Approximate values from a learned model for known or invented materials

At the ML-r2SCAN+rVV10 level, BaHCl(001) (P4/nmm) on a MgBr2(0001) (P-3m1) substrate (remark: this method failed a lab check) shows a work of separation per unit area of 0.19 J/m2.
According to ML-r2SCAN+rVV10, MgH2(100) (P4_2/mnm) on a BaMg2Sb2(0001) (P-3m1) substrate (remark: this method failed a lab check) has a work of separation per unit area of 0.66 J/m2.